formula, functional, remark, result
amorphous S62As31Se7, ML-r2SCAN+D3, a learned potential made the glass, predicted gap without tail states 2.03 eV
amorphous SiO2-SrO (molar ratio 63:37), ML-HSE06, a learned potential made the glass, predicted gap with tail states 5.38 eV
amorphous Te72Si17Se11, ML-HSE06, a learned potential made the glass, predicted gap without tail states 1.51 eV
amorphous S66Ga20Sb9Ge5, ML-HSE06, a learned potential made the glass, predicted gap without tail states 2.48 eV
amorphous Se81P19, ML-r2SCAN+D3, a learned potential made the glass, predicted gap without tail states 1.56 eV
amorphous Sb19Ga17S45Te19, ML-HSE06, a learned potential made the glass, predicted gap without tail states 1.79 eV
amorphous As75Se25, ML-HSE06, a learned potential made the glass, predicted gap without tail states 1.80 eV
amorphous As68Sr32 oxide, ML-HSE06, a learned potential made the glass, predicted gap with tail states 4.47 eV